Estimated by a model fitted to DFT

At the ML-estimated HSE level, a vacancy of O next to interstitial Hf in monoclinic HfO2 (space group P21/c) shows a binding energy of the complex for neutral pair from neutral constituents (positive = bound) of 2.12 eV.